About these data: all values are estimated by a machine-learned model of the named method and are neither calculated nor measured. Some random noise has been added.

The ML-r2SCAN+rVV10 result for the work of separation of W (110) deposited over fluorine at a dose of 1.3e15 cm^-2 on TaN (110) (rock salt type) (remark: this method has passed no lab check, and failed one on pairs that react) is 0.6 J/m2.
Within ML-DFT-r2SCAN, the separation energy per unit area (after relaxation, impurity kept on the side that minimizes the energy) for RuAl (110) on rhombohedral perovskite-structured LaAlO3 (10-14) with an amount of fluorine equivalent to 0.83 ML where the two meet (remark: not checked against measurements) comes to 1.15 J/m2.
Within the ML-r2SCAN+rVV10 approximation, the work of separation for the W (110)/TaN (10-10) (tungsten carbide type) stack with hydrogen at a dose of 7.1e14 cm^-2 between the layers (remark: this method has passed no lab check, and failed one on pairs that react) takes the value 1.7 J/m2.
For Tl (0001) on delafossite-structured PtCoO2 (11-20) with 4.6 atoms/nm² of boron trapped beneath the film (remark: not checked against measurements), the ML-DFT-r2SCAN impurity-modified work of separation is 0.60 J/m2.
